tetragonal Pd2Sc4Zn (P4/mmm, #123); ML-r²SCAN; plasmonic quality −ε1/ε2 at 633 nm: 0.45
C14H18Ge4O2 (P-1); ML-r²SCAN+rVV10 shifted to the HSE06 gap; predicted onset above band gap: 0.111 eV
tetragonal Ag3MgPSn12 (P4, #75); ML-r²SCAN; Debye temperature: 174 K
monoclinic LaMoO6Sr2 (P2_1/c, #14); ML-r²SCAN+U; elastic constant (C13): 85 GPa